# A fitted model's guesses

According to ML-r2SCAN, trigonal magnesium manganese sulfide Mg4MnS5 (P3m1) (at 300 kelvin) has an isochoric heat capacity of 1.7 MJ/(m³ K).

According to ML-r2SCAN+U, Ba3Mn6Cr3S6O7 (C2/m) (at 300 K) has an isochoric heat capacity of 2.1 MJ/(m³ K).

According to ML-r2SCAN, monoclinic TlP3O8 (P2_1/m) (at 300 kelvin) has an isochoric heat capacity of 1.8 MJ/(m³ K).

At the ML-r2SCAN+rVV10 level, hexagonal cesium indium bromide Cs3In2Br9 (P6_3/mmc) (at 300 kelvin) shows an isochoric heat capacity of 1.2 MJ/(m³ K).

At the ML-r2SCAN level, cubic CeSb12Ir2Os2 (Im-3) (at 300 kelvin) shows an isochoric heat capacity of 1.6 MJ/(m³ K).

According to ML-r2SCAN, tetragonal Y2SbO8As (I-4m2) (at 300 kelvin) has an isochoric heat capacity of 2.3 MJ/(m³ K).

According to ML-r2SCAN, rhombohedral ZnMgSeS (R3m) (at 300 kelvin) has an isochoric heat capacity of 1.7 MJ/(m³ K).

At the ML-r2SCAN level, tetragonal Be2Sm2GeO7 (P-42_1m) (at 300 kelvin) shows an isochoric heat capacity of 2.5 MJ/(m³ K).